CoPdTeO6 [P-31c] by ML-r²SCAN+U and HSE06 => ΣI_IR 5777 km/mol
Cu2CdIn2S5 [No. 8] by ML-r²SCAN => ΣI_IR 2273 km/mol
Ca4Ti3S2O13 [No. 61] by ML-r²SCAN+U and HSE06 => ΣI_IR 25148 km/mol
Cr2Te4O11 [C2/c] by ML-r²SCAN => ΣI_IR 14813 km/mol
CaMg4Se5 [No. 82] by ML-r²SCAN => ΣI_IR 2664 km/mol
Sr3SbRhO6 [No. 2] by ML-PBEsol+U => ΣI_IR 7173 km/mol
CsLiNi2O3 [No. 136] by ML-r²SCAN => ΣI_IR 2410 km/mol
Ca2(HoO3)(OH) [P21] by ML-r²SCAN => ΣI_IR 4960 km/mol
Cr4Cu6P15O40 [C2/m] by ML-r²SCAN+U and HSE06 => ΣI_IR 38627 km/mol
MgB2O4 [P3m1] by ML-r²SCAN => ΣI_IR 6219 km/mol
CuAu3P2Se2 [No. 115] by ML-r²SCAN => ΣI_IR 653 km/mol
SrV2H4Pb2O6 [P-1] by ML-r²SCAN+rVV10 and r²SCAN => ΣI_IR 15210 km/mol
PtMg8O8 [Fm-3m] by ML-r²SCAN => ΣI_IR 11207 km/mol
CuHfSnO5 [No. 19] by ML-r²SCAN+rVV10 and r²SCAN => ΣI_IR 6232 km/mol
GaI2 [Pnna] by ML-r²SCAN+rVV10 and r²SCAN => ΣI_IR 282 km/mol
Ca2MgAsP [No. 36] by ML-r²SCAN => ΣI_IR 2305 km/mol
C8H10Br2MnY4O2 [C2/c] by ML-r²SCAN+rVV10 and HSE06 => ΣI_IR 9367 km/mol
CdSiO3 [Pbca] by ML-r²SCAN => ΣI_IR 3391 km/mol
Li4(SO4)Te [No. 198] by ML-r²SCAN => ΣI_IR 5529 km/mol
CsPd(CN)3 [Fm-3m] by ML-r²SCAN+U and HSE06 => ΣI_IR 1218 km/mol
K6Sn2Ge4Te9 [No. 2] by ML-r²SCAN+rVV10 and r²SCAN => ΣI_IR 2549 km/mol
SrHf2O5 [P1] by ML-r²SCAN => ΣI_IR 7728 km/mol
Ca4LuO(BO3)3 [No. 131] by ML-r²SCAN and HSE06 => ΣI_IR 13649 km/mol
BaCaMo2O8 [No. 119] by ML-r²SCAN => ΣI_IR 7578 km/mol